Estimates for ideal, clean interfaces

With surrogate r2SCAN+rVV10, we obtain for CuAu3(111) grown on ZrB2(0001) a work of separation of 3.86 J/m².
Calculations on TiB2(0001) grown on YPt3(111) with surrogate r2SCAN+rVV10 yield a work of separation of 5.59 J/m².
With surrogate r2SCAN+rVV10, we obtain for HoTe(100) grown on YH2(110) a work of separation of 1.11 J/m².
With surrogate r2SCAN+rVV10, we obtain for Po(100) grown on Hf2Ge(211) a work of separation of 1.75 J/m².
With surrogate r2SCAN+rVV10, we obtain for trigonal La2O3(01-11) grown on Bi2GeTe4(0001) a work of separation of 0.41 J/m².
With surrogate r2SCAN+rVV10, we obtain for CuZn(110) on Mo2N(100) (anti-anatase structure) (remark: this method has passed no lab check, and failed one on pairs that react) a work of separation of 2.79 J/m².
Calculations on RbAlF4(100) grown on SrH2(001) with surrogate r2SCAN+rVV10 yield a work of separation of 0.73 J/m².
With surrogate r2SCAN+rVV10, we obtain for AgMg(110) on TaC(001) (remark: this method has passed no lab check, and failed one on pairs that react) a work of separation of 1.57 J/m².
With surrogate r2SCAN+rVV10, we obtain for SrBiO3(011) grown on CaO2H2(0001) a work of separation of 0.74 J/m².
With surrogate r2SCAN+rVV10, we obtain for Ca(001) on HfGeO4(112) (scheelite structure) (remark: this method failed a lab check: a work of adhesion's change between two substrates) a work of separation of 2.72 J/m².
Calculations on PtSb(10-10) grown on CaF2(111) with surrogate r2SCAN+rVV10 (remark: this method failed a lab check: work of separation) yield a work of separation of 0.22 J/m².
With surrogate r2SCAN+rVV10, we obtain for Pm-3m TmIn3(111) on Fm-3m Pt(111) a work of separation of 3.67 J/m².
With surrogate r2SCAN+rVV10, we obtain for LuNiSb(110) grown on CuAlSe2(101) a work of separation of 1.47 J/m².
With surrogate r2SCAN+rVV10, we obtain for CoGa(110) grown on WC(10-10) a work of separation of 3.74 J/m².
Calculations on Ti(0001) grown on NiSb(0001) with surrogate r2SCAN+rVV10 yield a work of separation of 4.36 J/m².
Calculations on Cu3Au(110) grown on MgS(100) with surrogate r2SCAN+rVV10 (remark: this method failed a lab check: work of separation) yield a work of separation of 1.25 J/m².